These calculated values have been blurred a little, so none is exact

[approximate HSE06] 4H-SiC, N on C's site next to Sc on Si's site: binding energy at E_F = the conduction band's bottom = 1.23 eV
[approximate HSE06] monoclinic HfO2, complex of a vacant Hf site and the O vacancy (remark: the host may rearrange around v_Hf–v_O(+2); a lower state of v_Hf–v_O(+2) may be missing; the host may rearrange around v_Hf(0)): binding energy of the complex formed via v_Hf(0) + v_O(+2) → v_Hf–v_O(+2) = 0.47 eV